# Values estimated by a neural network for real and hypothetical materials (not first-principles results)

Compound & Space group & Functional & Effective mass of electrons [m_e] \\
\hline
C15H18BrOI & P21 & ML-r²SCAN+rVV10 & 5.8 \\
PbRb2P2O7 & C2/c & ML-r²SCAN & 1.20 \\
Sn8CaTe8Se & R3m & ML-r²SCAN+rVV10 & 0.215 \\
LiScS2 & R-3m & ML-r²SCAN & 0.62 \\
V3Zn3O11F & Pm & ML-r²SCAN+U & 7.5 \\
rubidium closo-dodecaborate & Fm-3 & ML-r²SCAN & 0.57 \\
MgBaS2 & Cmcm & ML-r²SCAN+rVV10 & 0.47 \\
C3H10N2O3 & P21/c & ML-r²SCAN+rVV10 & 3.3 \\
As2(SeO4)3 & R-3 & ML-r²SCAN+U & 0.70 \\
PuBaCl6 & R-3 & ML-r²SCAN+U+rVV10 & 25.8 \\
IrV2Cu3O6 & C2/m & ML-r²SCAN & 3.5 \\
BiK4F7 & C2/m & ML-r²SCAN+rVV10 & 1.82 \\
RbAsO2(SO4)·3H2O & P21 & ML-r²SCAN & 0.65 \\
PbCd(BiO3)2 & R-3 & ML-r²SCAN & 1.23 \\
W2CoYO8 & P1 & ML-r²SCAN+U & 6.2 \\
Bi6O8Se & R-3 & ML-r²SCAN & 0.60 \\